Please note that all values here are machine-learned estimates of the indicated method's results, not actual calculations or measurements. Some random noise has been added.

We report the ML-estimated HSE06 binding energy of the complex (neutral defects, > 0 is attractive) for the Mn–Ge complex (Mn_{Ga}–Ge_{Ga}) in zinc-blende gallium antimonide as about 0.4 eV.
We report the ML-estimated HSE06 binding energy for hafnium substituting for Mo next to the niobium adatom in 1L-MoSe₂ (remark: all defects neutral) as about 1.52 eV.
This section concerns the interface between TiN(001) and TaSi₂(101̄1) containing aluminum at an areal density of 2.7 nm^-2 (remark: not checked against measurements), whose relaxed work of adhesion in ML-estimated r2SCAN is 1.0 J/m^2.
Result for O on Se's site next to Sr on Zn's site in zinc-blende ZnSe (F-43m), ML-estimated HSE06 level, complex binding energy (neutral pair from neutral constituents, positive if bound): about 1.5 eV.
In the case of one nitrogen atom in an interstitial position at the junction of Ni₂Ge and Si(110) (remark: an idealized interface), the segregation energy per atom (most stable interface position minus a position inside the semiconductor) from ML-estimated r2SCAN is about -1.4 eV.
Q: What is the ML-estimated HSE06 stepwise interstitial binding energy for the defect in diamond-cubic Ge made by adding vanadium at an interstitial site to a vacancy decorated with four Mg on adjacent substitutional sites (remark: all defects neutral)? A: 2.33 eV.
The binding energy (neutral defects, positive means attraction) that ML-estimated HSE06 assigns to La on Al's site next to Si on Al's site in zinc-blende AlAs (F-43m) is 0.4 eV.
[ML-estimated r2SCAN] The dopant segregation energy (best interface site relative to the semiconductor interior, negative if the interface is preferred) for interstitial carbon at the plane of contact between amorphous Si₀.₉Ge₀.₁O₂ and Si(001) (remark: an idealized interface; a learned potential made the glass) is about -0.9 eV.
The table lists the ML-estimated r2SCAN+rVV10 relaxed separation energy per unit area for Ti(0001) bonded to ScN(001) with 6.9 hydrogen atoms per square nanometre in between (remark: this method failed its lab check) as about 2.7 J/m^2.
We consider the antimony-fluorine pair (SbGe–FGe) in Ge, for which the ML-estimated HSE06 binding energy (positive if they attract) (between neutral defects) is 1.5 eV.
For the 1NN complex of an extra nickel atom on the monolayer with an added sodium atom on top of the layer in 1L-MoTe₂, the neutral-pair binding energy expected from ML-estimated HSE06 is about 1.4 eV.
The predicted binding energy of the complex (neutral pair from neutral constituents, energy released on pairing) for the complex formed by O-site Te and Ti-site Pt in rutile (O2Ti), using ML-estimated HSE06, is 1.9 eV.
The dopant segregation energy (best interface site relative to the semiconductor interior, negative if the interface is preferred) for one nickel atom in an interstitial position at the boundary between Si(110) and a film of GdSi (remark: an idealized interface), according to ML-estimated r2SCAN, is -1.9 eV.
Within ML-estimated HSE06, the E$_{bind}$ (isolated defects minus complex) for neutral pair from neutral constituents for the Fe$_{Si}$-Ni$_{Si}$ complex in zinc-blende Si$_{0.5}$Ge$_{0.5}$ (ordered alloy structure) comes to 0.46 eV.
ML-estimated r2SCAN+rVV10 work of separation (relaxed, with the impurity staying on whichever surface gives the lower energy) for the Mo(110)/Co-terminated CoSi(111) interface with chlorine at 0.57 monolayer coverage (remark: this method has passed no lab check, and failed one on pairs that react): 0.5 J/m^2.
The binding energy (positive if they attract) (between neutral defects) that ML-estimated HSE06 assigns to Pd at the Ti position neighboring Sb at the O position in tetragonal strontium titanium oxide (I4/mcm) is 2.3 eV.
